Estimates, from a fitted model

Table. ML-estimated bulk modulus [GPa].
Zr0.8Cu0.2Fe2 [Fd-3m], 142
PdCl, 35.2
SrH2SO5, 47.3
Au2O, 79
Na0.99Eu0.01Ba, 8.2
V0.8Ta1.2H0.94, 190
CeSnSe4 [I41/amd], 44.7
Co4GeC4, 210
Ti6NGeC4, 203
Re(FeSb3)4 [Im-3], 98
Ca5La6Zn10, 38.2
Mg3Sb0.995Lu0.199Bi0.796Te0.01, 44.6
Er4CrIn3Sn4O20, 180
Eu2Cd2Ga2Se7S, 42.7
CrNiPt [Fm-3m], 211
MoH2, 182